MgCo3Fe8O16 (space group P-4m2) by ML-r²SCAN => E_coh 5.2 eV atom⁻¹